Estimated by a model fitted to DFT

body-centered cubic Na (110)/trigonal CaSb2O6 (10-11) / ML-predicted r²SCAN+rVV10 (remark: this method failed a lab check: work of separation) / work of separation 2.09 J/m²
Fm-3m Pb(100) on P63mc GaN(10-10) / ML-predicted r²SCAN+rVV10 (remark: this method failed a lab check: work of separation) / work of separation 0.95 J/m²
Cu (001)/Ni2B (112) interface / ML-predicted r²SCAN+rVV10 (remark: this method has passed no lab check, and failed one on pairs that react) / work of separation 3.72 J/m²
orthorhombic CoB (001)/tetragonal ZrSiSe (001) / ML-predicted r²SCAN+rVV10 / work of separation 1.25 J/m²